Estimates for ideal, clean interfaces

[surrogate r²SCAN+rVV10] film of orthorhombic HfSi2(010) on cubic LaSn3(100): work of separation = 2.48 J/m^2
[surrogate r²SCAN+rVV10] film of tetragonal La2BiO2(101) on cubic InP(110) (remark: this method failed a lab check: work of separation): work of separation = 0.89 J/m^2